Surrogate-model predictions

## ordered Hf0.5Zr0.5O2 (space group #7), Ta_Hf-Li_Hf complex, long-range-ordered alloy
estimated hybrid DFT (HSE06) results
remark: shallow levels aren't counted
trap level Et − Ev (3-/4-): 5.47 eV

## alpha-Al2O3 (space group #167), Co_i-Be_i complex
estimated hybrid DFT (HSE06) results
binding energy (positive = bound) for EF at the VBM: -1.64 eV

## zinc-blende AlAs (space group F-43m), C on As's site next to Cl on As's site
ML-predicted hybrid DFT (HSE06) results
binding energy (positive = bound) for EF at the CBM: 0.22 eV

## Si3N4 (space group P63/m), C migration by the interstitial mechanism, β-phase, charge +2
estimated DFT (r2SCAN) results
migration barrier: 0.96 eV

## anatase (TiO2), Na_i-Y_Ti complex
ML-estimated hybrid DFT (HSE06) results
binding energy (positive = bound) for neutral defects: 2.77 eV

## rutile SnO2, Cr interstitial migration, charge state +2
surrogate DFT (r2SCAN) results
migration barrier: 1.01 eV

## rhombohedral perovskite LaAlO3, v_Al-Sn_La complex
surrogate hybrid DFT (HSE06) results
remark: shallow levels aren't counted
trap level Et − Ev (+/2-): 1.01 eV

## alpha-quartz SiO2 (space group P3221), Ba on Si's site next to F on O's site
surrogate hybrid DFT (HSE06) results
remark: shallow levels aren't counted
trap level Et − Ev (0/-): 2.29 eV

## 2H-MoS2 (space group #194), Y_Mo-Ti_Mo complex
estimated hybrid DFT (HSE06) results
binding energy (positive = bound) for neutral defects: 0.39 eV

## BN (space group F-43m), vacancy of N next to interstitial Cr
surrogate hybrid DFT (HSE06) results
binding energy (positive = bound) for v_N^+ + Cr_i^0 -> (v_N-Cr_i)^+: 3.83 eV

## fluorite-type CaF2, vacancy-assisted diffusion of substitutional Br on F sites, charge state -1
surrogate DFT (r2SCAN) results
migration barrier: 3.37 eV

## diamond cubic Si (space group #227), Mn_i-N_Si complex
surrogate hybrid DFT (HSE06) results
binding energy (positive = bound) for EF at midgap: 1.9 eV

## beta-Ga2O3, O_i-v_Ga complex
surrogate hybrid DFT (HSE06) results
binding energy (positive = bound) for neutral defects: 2.35 eV

## 3C-SiC (space group F-43m), In on Si's site next to interstitial Cl
ML-predicted hybrid DFT (HSE06) results
binding energy (positive = bound) for neutral defects: 2.71 eV

## monoclinic HfO2 (space group P21/c), As on O's site next to a vacancy of O
ML-predicted hybrid DFT (HSE06) results
binding energy (positive = bound) for EF at the CBM: 0.64 eV

## zinc-blende GaAs, Re interstitial migration, charge state 0
surrogate hybrid DFT (HSE06) results
migration barrier: 1.09 eV

## ZrSiO4 (space group #141), H_i-Mn_Zr complex
surrogate hybrid DFT (HSE06) results
remark: shallow levels aren't counted
trap level Et − Ev (0/-): 3.09 eV

## zinc-blende Si0.5Ge0.5, Pt_Si-O_Ge complex, long-range-ordered alloy
ML-estimated hybrid DFT (HSE06) results
remark: shallow levels aren't counted
trap level Et − Ev (0/-): 0.76 eV

## wurtzite GaN (space group #186), v_N-v_N complex
surrogate hybrid DFT (HSE06) results
binding energy (positive = bound) for v_N^+ + v_N^+ -> (v_N-v_N)^2+: -0.23 eV

## wurtzite BeO, Sb interstitial migration, charge state +1
surrogate hybrid DFT (HSE06) results
migration barrier: 1.39 eV

## sinoite (Si2N2O), Na_Si-As_O complex
ML-estimated hybrid DFT (HSE06) results
remark: shallow levels aren't counted
trap level Et − Ev (-/2-): 3.52 eV

## cuprite Cu2O, Ni_Cu-Fe_Cu complex
ML-predicted hybrid DFT (HSE06) results
binding energy (positive = bound) for EF at midgap: 0.11 eV

## zinc-blende GaP, Mo interstitial migration, charge state +2
estimated DFT (r2SCAN) results
migration barrier: 1.35 eV

## α-quartz GeO2, Mn_Ge-B_Ge complex
ML-predicted hybrid DFT (HSE06) results
binding energy (positive = bound) for neutral defects: 1.88 eV

## c-In2O3, Sc_In-S_O complex
surrogate hybrid DFT (HSE06) results
binding energy (positive = bound) for EF at midgap: 0.31 eV

## bixbyite Y2O3, Zr_Y-P_O complex
ML-estimated hybrid DFT (HSE06) results
binding energy (positive = bound) for neutral defects: 3.24 eV

## C (space group Fd-3m), Al on C's site next to Cl on C's site
surrogate hybrid DFT (HSE06) results
remark: shallow levels aren't counted
trap level Et − Ev (+/0): 3.17 eV

## zinc-blende InP (space group F-43m), Si on In's site next to interstitial Mn
estimated hybrid DFT (HSE06) results
binding energy (positive = bound) for Si_In^+ + Mn_i^0 + e⁻ -> (Si_In-Mn_i)^0: 0.15 eV

## hexagonal La2O3, Ni_i-v_La complex
estimated hybrid DFT (HSE06) results
remark: shallow levels aren't counted
trap level Et − Ev (+/0): 1.13 eV

## 2H-WSe2 (space group #194), Ti_W-Ag_W complex
estimated hybrid DFT (HSE06) results
remark: shallow levels aren't counted
trap level Et − Ev (2-/3-): 1.26 eV

## InGaZnO4 (space group P2/m), Ge on In's site next to W on Zn's site, an ordered alloy
ML-estimated hybrid DFT (HSE06) results
binding energy (positive = bound) for Ge_In^+ + W_Zn^+ -> (Ge_In-W_Zn)^2+: -0.34 eV

## diamond-cubic Ge (space group Fd-3m), O on Ge's site next to P on Ge's site
ML-predicted hybrid DFT (HSE06) results
binding energy (positive = bound) for O_Ge^2- + P_Ge^+ -> (O_Ge-P_Ge)^-: 1.41 eV